Machine-learning estimates, not calculations

* CdTe (space group F-43m), Sc_Cd-V_Cd pair in the -1 charge state, zinc-blende: estimated HSE06 kinetic barrier to long-range diffusion 1.25 eV